Surrogate-model predictions for possibly hypothetical materials.

junction between PbHfO3 and Na0.5K0.5SbO3 on a (001) SrZrO3 substrate / an ML model of a dielectric-dependent hybrid + spin-orbit coupling (remark: this method failed a lab check) / conduction band lineup (second layer measured from the first layer) -2.67 eV
Ga7In21BeThN30 (space group #8), at 300 K / ML-r2SCAN meta-GGA / κL (isotopically pure) 28.4 W/(m K)
VO2F (space group #176) / ML-r2SCAN meta-GGA / modulus of rigidity 15.2 GPa
Gd2AsBr2 (space group P-3m1) / ML-r²SCAN+U+rVV10 / heat of formation -1.94 eV per atom
Cr5LiSi8O24 (space group #5) / ML-r²SCAN+U / B0 135 GPa
AlCu7 (space group #225) / ML-r2SCAN meta-GGA / modulus of rigidity 55 GPa
amorphous Al88Cu12 oxynitride with 8% N / ML-r²SCAN+rVV10 (remark: a learned potential made the glass) / Young's modulus 159 GPa
Os2CoRu (space group #8) / ML-r2SCAN meta-GGA / bare plasma frequency ωpl 4.53 eV
(0 1 0) SrSn2As2O8 surface (space group #13) / ML-r²SCAN+U / surface formation energy 0.26 J m-2
(0 5 1) Ga2SrSe4 surface (space group #20), from the bulk band edges / ML-HSE06 hybrid DFT / valence band maximum below the vacuum level 6.25 eV
Mn23B6C9 (space group #25) / ML-PBEsol + spin-orbit coupling / room-temperature resistivity 122 μΩ cm
V2Ga5 on GaN(000-1) / ML-r²SCAN with HSE06 band edges (remark: this method failed a lab check) / n-SBH 0.39 eV
Ni4P3O12 (space group #122) / ML-r²SCAN+U / heat of formation -1.90 eV per atom
Al2Te3 (space group P61), Te migration by the interstitial mechanism, path: the easiest / ML-HSE06 on a learned potential's paths / migration energy 0.29 eV
orthorhombic perovskite-structured CaTiO3(100) with a Ni(001) overlayer / ML-r²SCAN+rVV10 with HSE06 band edges / n-SBH 0.25 eV
ScPdSb(110)/Y2Ge2O7(001) stack / ML-r²SCAN+rVV10 (remark: this method failed a lab check) / interfacial work of separation 1.30 J m-2
rhombohedral oxyfluoride-structured YOF(0001) with a Tl(0001) overlayer / ML-r²SCAN+rVV10 (remark: this method failed a lab check) / interfacial work of separation 0.32 J m-2
Zn(0001) on CaF2(111) (fluorite structure) / ML-r²SCAN+rVV10 with HSE06 band edges / n-SBH 3.68 eV
(1 1 0) La3NO7 surface (space group #63), from the bulk band edges / ML-r2SCAN meta-GGA / valence band maximum below the vacuum level 5.17 eV
monolayer ZrS3 on Ni(111) / ML-r²SCAN+rVV10 with HSE06 band edges (remark: this method failed a lab check) / n-SBH 0.25 eV
a-SiO2/a-HfO2 heterostructure with a ternary oxide interlayer of 50 cation% Lu and 50 cation% Ta / ML-r2SCAN meta-GGA (remark: a learned potential made the glass; this method failed a lab check; the HfO2 is largely crystalline) / Vt shift -0.075 V
trigonal La2O3(0001) covered by CuInSe2(110) / ML-r²SCAN+rVV10 with HSE06 band edges / valence band lineup (film measured from the substrate) 1.89 eV
In6K2Ge3Te14 (space group #164) / ML-r²SCAN+rVV10 / isotopically pure average lattice thermal conductivity at room temperature (r2SCAN, BTE) 0.50 W/(m K)
amorphous Ti0.6Mg0.4O1.6 in contact with 1L-WSe2 / ML-r²SCAN with hybrid band edges (remark: a learned potential made the glass; this method failed a lab check) / electron barrier height 0.71 eV
TiH2/GaN(000-1) stack / ML-r2SCAN meta-GGA / interfacial energy -0.85 J m-2
amorphous Al88Zr12 oxynitride with 66% N / ML-r²SCAN with HSE06's shift (remark: a learned potential made the glass; this method failed a lab check) / predicted optical band gap (Tauc) 3.75 eV
amorphous B38Si32Al30 oxynitride with 33% N / ML-r²SCAN with HSE06's shift (remark: a learned potential made the glass; this method failed a lab check) / predicted optical band gap (Tauc) 5.40 eV
(0 0 1) GaNi7As2 surface (space group #139) / ML-RPBE / RPBE adsorption energy of CH3 0.68 eV
junction between AgSbO3 and SrZrO3 on a (001) AgNbO3 substrate / an ML model of a dielectric-dependent hybrid + spin-orbit coupling (remark: this method failed a lab check) / valence band lineup (first layer measured from the second layer) 0.94 eV
amorphous Ni47Si53 / ML-r2SCAN meta-GGA (remark: a learned potential made the glass) / energy of formation -0.27 eV per atom
CsRb7Ag16Se16 (space group C2/m) / ML-r2SCAN meta-GGA (remark: without LO-TO splitting) / highest Γ-point phonon frequency 237 cm-1
CuW5La6 (space group #2) / ML-r2SCAN meta-GGA / B0 58 GPa